Q: What does ML-DFT-HSE06 give for Li_Zn in ordered ZnSe0.5S0.5 (No. 156) (remark: further charges may be stable)?
A: The trap level E_t − E_v (0/-1) is 0.09 eV.

Q: What does ML-DFT-r2SCAN give for cubic pyrochlore terbium digermanate?
A: The electronic dielectric permittivity ε_el (r2SCAN meta-GGA) is 4.10.